Machine-learning estimates (not simulated directly)

We ran ML-r2SCAN on In3Ta on amorphous HfSiO4 with 7 O/nm² between them (remark: a learned potential made the glass) and found that its unrelaxed work of separation is 1.60 J/m^2. When a-HfO2 with a crystalline CuCd metal gate, with 2 interfacial O atoms per nm² is calculated with ML-r2SCAN (remark: a learned potential made the glass), the unrelaxed work of separation is 1.92 J/m^2. When V3Ir on amorphous Al2O3 is calculated with ML-r2SCAN (remark: a learned potential made the glass), the unrelaxed work of separation is 2.72 J/m^2. When a-SiO2 with an AgTi metal gate is calculated with ML-r2SCAN (remark: a learned potential made the glass), the unrelaxed work of separation is 0.68 J/m^2. When a-HfSiO4 with a crystalline MoTi metal gate, with 4.5 interfacial O atoms per nm² is calculated with ML-r2SCAN (remark: a learned potential made the glass), the unrelaxed work of separation is 2.12 J/m^2. When a-SiO2 with a CaIr metal gate is calculated with ML-r2SCAN (remark: a learned potential made the glass), the unrelaxed work of separation is 1.94 J/m^2. We ran ML-r2SCAN on a-ZrO2 with a crystalline MoZr metal gate, with 2 interfacial O atoms per nm² (remark: a learned potential made the glass) and found that its unrelaxed work of separation is 3.93 J/m^2. We ran ML-r2SCAN on Ta3Tl on amorphous SiO2 (remark: a learned potential made the glass) and found that its unrelaxed work of separation is 0.65 J/m^2. We ran ML-r2SCAN on a-Al2O3 with a crystalline W3TaN4 metal gate, with 4.5 interfacial O atoms per nm² (remark: a learned potential made the glass) and found that its unrelaxed work of separation is 3.49 J/m^2. When a-Al2O3 with a crystalline Ti3Zr metal gate is calculated with ML-r2SCAN (remark: a learned potential made the glass), the unrelaxed work of separation is 4.33 J/m^2. We ran ML-r2SCAN on a-Al2O3 with a crystalline Cr3W metal gate (remark: a learned potential made the glass) and found that its unrelaxed work of separation is 2.78 J/m^2. We ran ML-r2SCAN on a-SiO2 with a NbHf metal gate (remark: a learned potential made the glass) and found that its unrelaxed work of separation is 3.00 J/m^2. When a-HfO2 with a VZn metal gate, with 2 interfacial O atoms per nm² is calculated with ML-r2SCAN (remark: a learned potential made the glass), the unrelaxed work of separation is 2.45 J/m^2. We ran ML-r2SCAN on a-Al2O3 with a ScZn metal gate, with 7 interfacial O atoms per nm² (remark: a learned potential made the glass) and found that its unrelaxed work of separation is 3.09 J/m^2. We ran ML-r2SCAN on crystalline HfVN2 on amorphous ZrO2 (remark: a learned potential made the glass) and found that its unrelaxed work of separation is 2.59 J/m^2. We ran ML-r2SCAN on Tl3In on amorphous HfSiO4 (remark: a learned potential made the glass) and found that its unrelaxed work of separation is 0.24 J/m^2. When SbPt3 on amorphous HfO2 is calculated with ML-r2SCAN (remark: a learned potential made the glass), the unrelaxed work of separation is 0.63 J/m^2. We ran ML-r2SCAN on a-Al2O3 with a largely disordered LaRu metal gate (remark: a learned potential made the glass) and found that its unrelaxed work of separation is 3.23 J/m^2. When a-ZrO2 with a V3Cu metal gate is calculated with ML-r2SCAN (remark: a learned potential made the glass), the unrelaxed work of separation is 3.09 J/m^2. We ran ML-r2SCAN on a-HfO2 with a Ru3Sr metal gate (remark: a learned potential made the glass) and found that its unrelaxed work of separation is 2.32 J/m^2. We ran ML-r2SCAN on a-ZrO2 with a crystalline TiN metal gate (remark: a learned potential made the glass) and found that its unrelaxed work of separation is 2.01 J/m^2. When a-Al2O3 with an AgRe metal gate, with 2 interfacial O atoms per nm² is calculated with ML-r2SCAN (remark: a learned potential made the glass), the unrelaxed work of separation is 1.37 J/m^2. We ran ML-r2SCAN on a-ZrO2 with a Rh metal gate (remark: a learned potential made the glass) and found that its unrelaxed work of separation is 1.76 J/m^2. When a-SiO2 with a V3Cr metal gate is calculated with ML-r2SCAN (remark: a learned potential made the glass), the unrelaxed work of separation is 2.38 J/m^2.